ML estimates for materials that may not exist (not simulated directly):

We ran ML-DFT (r2SCAN) on triclinic Be$_9$N$_{11}$SSc$_3$Sn$_2$ in P-1, triclinic and found that its κ$_L$ (avg., isotopically pure, 300 K, r2SCAN-BTE) is 10.0 W m⁻¹ K⁻¹. We ran ML-r2SCAN+rVV10 on LaTaO$_4$(100) on a rhombohedral Al$_2$O$_3$(0001) substrate (remark: this method failed a lab check) and found that its work of interfacial separation is 2.02 J/m^2. We ran ML-r2SCAN+rVV10 with HSE06 band edges on monoclinic HfZrO$_4$(001) [ferroelectric hafnia (100)] contacted by hexagonal NbN(10-10), coincidence cell 4 (remark: this method failed a lab check) and found that its electron Schottky barrier is 2.55 eV. We ran ML-r2SCAN+rVV10 on Hf$_3$AlN(001) on a Lu$_2$O$_3$(110) substrate (remark: this method failed a lab check) and found that its work of interfacial separation is 1.88 J/m^2. When NiMnTeO6 in P42nm is calculated with ML-hybrid DFT (HSE06), the high-frequency dielectric constant ε$_∞$ is 6.26. We ran ML-DFT (r2SCAN) on a dilute Y impurity in hexagonal Zr (zirconium) in P6$_3$/mmc, hexagonal and found that its heat of solution with respect to the pure elemental solute is 0.35 eV. We ran ML-DFT (r2SCAN) on K7AgBi8O16 in C2/m and found that its K$_0$ is 39.0 GPa. When 70.3ZrO$_2$·13.3Al$_2$O$_3$·7.9La$_2$O$_3$·8.5SiO$_2$ glass is calculated with ML-r2SCAN+rVV10 (remark: a learned potential made the glass), the Young's modulus is 124 GPa. We ran ML-DFT (r2SCAN) on largely disordered PbRu on amorphous HfO2 (remark: a learned potential made the glass) and found that its unrelaxed work of separation is 0.44 J/m^2. When Rh alloyed with Sr (T = 700 K) is calculated with ML-DFT (r2SCAN), the Gibbs free energy of grain boundary segregation is -1.82 eV. We ran ML-r2SCAN+U+rVV10 on La3CoAl2O9 in P-3m1 and found that its K$_0$ is 217 GPa. We ran ML-hybrid DFT (HSE06) on V$_{\mathrm{Ir}}$ in triclinic IrSe$_6$W$_2$ in P-1, triclinic (remark: further charges may be stable) and found that its (0/-1) CTL above the VBM is 0.46 eV.